Task: estimate the ML-r2SCAN+rVV10 result for melt-quenched amorphous Se₆₉Sn₂₃Si₈ (remark: a learned potential made the glass).
Answer: energy of formation from the elements -0.28 eV/atom

Q: What does ML-r2SCAN+rVV10 give for amorphous Co89H11 at 2.277 g/cm³ (remark: a learned potential made the glass)?
A: The energy of formation from the elements is 0.24 eV/atom.